{"formula": "HfPd5Rh2", "sg": "I4/mmm", "xc": "ML-r2SCAN", "lowest plasma frequency [eV]": 3.58}
{"formula": "tetragonal LiLaTe2", "sg": "I-42d", "case": "at 300 kelvin", "xc": "ML-r2SCAN+rVV10", "isochoric heat capacity [MJ/(m³ K)]": 1.21}
{"formula": "monoclinic rhenium(IV) bromide", "sg": "P2/c", "xc": "ML-r2SCAN+rVV10", "distance to the next conduction band of its spin [eV]": 0.01}
{"formula": "monoclinic CaSn3Bi4", "sg": "C2/m", "xc": "ML-r2SCAN+rVV10", "bulk over shear modulus": 2.96}
{"formula": "Ge2Ir5Pd2", "sg": "P4/mmm", "xc": "ML-r2SCAN", "colour CIELAB (L*)": 83.1}
{"formula": "rhombohedral Rh3In2Sn2", "sg": "R-3m", "xc": "ML-r2SCAN", "interband ε2 (2 eV)": 15.7}
{"formula": "Ag5Zn2Ga2", "sg": "P-1", "xc": "ML-r2SCAN", "daylight through a 10 nm film [%]": 20.3}
{"formula": "monoclinic InSn6AsP4", "sg": "P2/m", "xc": "ML-r2SCAN+rVV10", "volume [Å³ per atom]": 24.9}
{"formula": "orthorhombic WMoB", "sg": "Fmmm", "xc": "ML-r2SCAN", "interband ε2 (1.25 eV)": 26.8}
{"formula": "rhombohedral BaLa2Zn2In2", "sg": "R-3m", "xc": "ML-r2SCAN", "interband ε2 (1 eV)": 33.9}
{"formula": "hexagonal Co6Si2P", "sg": "P-6m2", "xc": "ML-r2SCAN", "transverse sound speed [km/s]": 3.54}
{"formula": "tetragonal Ag(SnF4)F", "sg": "P4/n", "xc": "ML-r2SCAN and HSE06", "strongest infrared line [cm-1]": 547}
{"formula": "Ti2O(0001) [P-3m1] on a LaYO3(110) [Pnma] substrate", "xc": "ML-r2SCAN+rVV10", "shortest distance across [Å]": 1.96}
{"formula": "Cs2BePH", "sg": "P21/m", "xc": "ML-r2SCAN", "r2SCAN gap without the coupling [eV]": 2.24}
{"formula": "K2Pt3Ge3", "sg": "P3", "xc": "ML-r2SCAN", "universal anisotropy index": 0.74}
{"formula": "Sr3MnNi8", "sg": "R3m", "xc": "ML-r2SCAN", "spin polarisation of current [%]": 12}
{"formula": "DySc5N6", "sg": "C2/m", "case": "(111) surface, from the bulk band edges", "xc": "ML-HSE06", "remark": "4f levels left out", "electron affinity [eV]": 2.95}
{"formula": "tetragonal LaRh3Ga", "sg": "I4mm", "xc": "ML-r2SCAN", "absorption of a small sphere in water (700 to 1350 nm) [μm²/μm³]": 3.94}
{"formula": "C30H24CdN4O8", "sg": "P-1", "xc": "ML-r2SCAN+rVV10", "distance to the next valence band [eV]": 0.075}
{"formula": "monoclinic SrInAlGeO6", "sg": "Pc", "xc": "ML-HSE06, of the electrons alone, at long wavelengths", "refractive index": 1.89}
{"formula": "monoclinic BaVTe3", "sg": "Cc", "xc": "ML-r2SCAN", "zero point energy [meV/atom]": 19.6}
{"formula": "Mg6NiRh2", "sg": "P42/mnm", "xc": "ML-r2SCAN", "permittivity at 633 nm (ε1)": -6.2}
{"formula": "tetragonal Ti5In2Al", "sg": "I4/mmm", "xc": "ML-r2SCAN", "magnetic moment [μB per atom]": 0.001}
{"formula": "cubic La4PdSi12", "sg": "Im-3m", "xc": "ML-r2SCAN", "interband ε2 (0.5 eV)": 92}